Estimates, from a fitted model

compound | ML-estimated band gap E_g [eV]
K3SmP2O8 7.24
Na0.03Li0.97AsSe2 1.21
Na0.8Li1.2PtO3 2.14
EuAl6As4Pt2S18 1.61
Fe0.99Te0.35S0.65 (P4/nmm, #129) 0.64
Cs2WO4 5.42
Re2Tl4Br10O 1.53
Si3BBrO7 7.08
Zr3Mo0.2W0.8N6 1.85
Al1.61Ga0.39CuO3.5 3.27
C4F6PtS6 2.60
Li3FeO0.2N1.8 1.73
Cd8ZnBaTe3Se7 1.70
Ti4Ba2O9F2 3.20
Ta3CsS2O12 3.94
BaZrGeO5 4.88
Li0.04AlTl1.96GaSe4 1.76
AlC2H6Se0.95S0.05Cl3 (Pbcm) 4.11
FeSi0.95Al0.05 0.26
LuKP2S6 3.11
AuGa0.4Fe0.6O2 1.52
CuBi(AsSe3)2 0.93
K2CdS2O6 5.28
Ta2PdSe2S4 0.76
SnRbAsS4 2.15
GaSe0.95S0.05 2.12
In0.92Ga0.08Cs1.75Sb5.75Se11 1.25
Rb1.85Cs0.15O (Fm-3m, #225) 2.28
ZrCs2I6 2.30
BaPrIO2 4.32
Al0.03Ga0.97N (P63mc, #186) 3.43
Cu2CdSiTe3.68O0.32 1.33